These calculated values have been blurred a little, so none is exact.

According to approximate HSE06, the metastable E(-/2-) - E_VBM for the H-Mg pair (H_{i}–Mg_{Al}) in theta-Al2O3 equals 4.2 eV.
Evaluating the CBM of BiOCl relative to ZrSeS for a BiOCl/ZrSeS heterobilayer with approximate r2SCAN+rVV10 with HSE06 band edges gives 0.0 eV.
In the case of a MoTe2/phosphorene heterobilayer (remark: this method failed a lab check: barrier for holes), the VBM of phosphorene relative to MoTe2 from approximate r2SCAN+rVV10 with HSE06 band edges is 0.0 eV.
Next is Al on Zr's site next to N on O's site in monoclinic ZrO2 (P21/c) (remark: Al_Zr–N_O(+6) has rearranged away from the named sites; Al_Zr–N_O(+6) may not be converged), where approximate HSE06 puts the metastable E_CBM - E(6+/5+) at 4.67 eV.
The value we adopt for the approximate HSE06 pair binding energy (neutral pair from neutral constituents, isolated defects minus complex) of the Sc-S pair (Sc_{Si}–S_{C}) in 4H-SiC is about 3.85 eV.
For reference, the approximate r2SCAN energy of segregation to the interface from within Al0.25Ga0.75As for the Al0.25Ga0.75As/GaAs(001) heterostructure with an interfacial As atom replaced by N (incorporated dose: 0.78x10^14 at/cm2) is 0.1 eV.
Method: approximate r2SCAN; property: shift in band alignment of silicon with respect to Si0.75Ge0.25; structure: C_Ge or C_Si at the interface between Si and the Si0.75Ge0.25(001) substrate (incorporated dose: 1.66x10^14 at/cm2) (remark: the alloy is an ordered stand-in); value: about 0.0 eV.
Note on Cu as an interstitial at the interface of Ge on Si(001) (1.69×10¹⁴ per cm²) (remark: another sort of site lies lower): substitutional impurity energy in the bulk of the germanium, referenced to the principal interfacial site with approximate r2SCAN is about -0.59 eV.
